Approximate values from a learned model for possibly hypothetical materials (not simulated directly):

ML-HSE run on Fe6H [P4/nmm, #129] finished: estimated E_gap = 0.00 eV